Output of a DFT surrogate for possibly hypothetical materials (not first-principles results).

orthorhombic TbCuAl$_{2}$ (No. 63), (1 1 0)-oriented surface
functional: ML-r²SCAN
γ$_{surf}$: 1.4 J m⁻²

orthorhombic Cs$_{2}$CuF$_{4}$ (No. 64), (0 0 1)-oriented surface
functional: ML-r²SCAN
γ$_{surf}$: 0.2 J m⁻²

Rb3AlSb2 (Ibam), (031) surface
functional: ML-r²SCAN+rVV10
γ$_{surf}$: 0.3 J m⁻²

rhombohedral Rb$_{4}$MgBr$_{6}$ (No. 167), (12-32)-oriented surface
functional: ML-r²SCAN+rVV10
γ$_{surf}$: 0.3 J m⁻²

hexagonal SbSe (No. 194), (10-11)-oriented surface
functional: ML-r²SCAN
γ$_{surf}$: 0.1 J m⁻²

Gd2YO2 (I4/mmm), (102) surface
functional: ML-r²SCAN
γ$_{surf}$: 0.9 J m⁻²

monoclinic La$_{2}$Hf$_{10}$FeTe$_{16}$ (No. 12), (0 0 1)-oriented surface
functional: ML-GGA-PBEsol
γ$_{surf}$: 0.5 J m⁻²

monoclinic Zn$_{2}$AlPN$_{4}$ (No. 7), (0 1 0)-oriented surface
functional: ML-r²SCAN+rVV10
γ$_{surf}$: 2.1 J m⁻²

trigonal AlHfN$_{2}$ (No. 156), (01-11)-oriented surface
functional: ML-r²SCAN
γ$_{surf}$: 1.5 J m⁻²

cubic Ag$_{2}$ZrIn (No. 225), (1 1 0)-oriented surface
functional: ML-r²SCAN
γ$_{surf}$: 1.2 J m⁻²

Na3La3Al7Ga7Si8 (P-3m1), (0001) surface
functional: ML-r²SCAN
γ$_{surf}$: 0.3 J m⁻²

tetragonal WGa$_{3}$ (No. 139), (0 0 1)-oriented surface
functional: ML-r²SCAN
γ$_{surf}$: 1.3 J m⁻²

rhombohedral Mg$_{4}$Cu$_{3}$Au (No. 166), (0001)-oriented surface
functional: ML-r²SCAN
γ$_{surf}$: 1.1 J m⁻²

cubic Ba$_{2}$ScVO$_{6}$ (No. 225), (1 1 0)-oriented surface
functional: ML-r²SCAN
γ$_{surf}$: 1.0 J m⁻²

monoclinic Mg$_{2}$CdSe$_{3}$ (No. 9), (3 3 -1)-oriented surface
functional: ML-r²SCAN+rVV10
γ$_{surf}$: 0.6 J m⁻²

rhombohedral TlBi$_{3}$ (No. 166), (10-11)-oriented surface
functional: ML-r²SCAN+rVV10
γ$_{surf}$: 0.4 J m⁻²